Surrogate-model predictions

Formula; Functional; Remark; Work of separation [J/m²]
Pt2Si(101) (I4/mmm) on MgCu2(100) (Fd-3m); surrogate r²SCAN+rVV10; -; 2.83
K2SO4(100) (Pnma) on InF3(01-12) (R-3c); surrogate r²SCAN+rVV10; -; 0.55
SrZnO2(001) (Pnma) on CdF2(111) (Fm-3m); surrogate r²SCAN+rVV10; -; 1.82
I4/mmm TiAl3(001) on I4/mmm Sr4P2O(001); surrogate r²SCAN+rVV10; this method failed a lab check: work of separation; 1.02
Hf(0001) (P6_3/mmc) on Ti3Se4(10-10) (P6_3/m); surrogate r²SCAN+rVV10; -; 2.29
Ga(010)/Sr-ended SrZrO3(101); surrogate r²SCAN+rVV10; this method failed a lab check: a work of adhesion's change between two substrates; 0.86
P63/mcm Zr5Ge3(0001) on R-3m Ti5Al2C3(0001); surrogate r²SCAN+rVV10; -; 3.72
Li(100) (Im-3m) on Ta5Si3(110) (I4/mcm); surrogate r²SCAN+rVV10; -; 2.42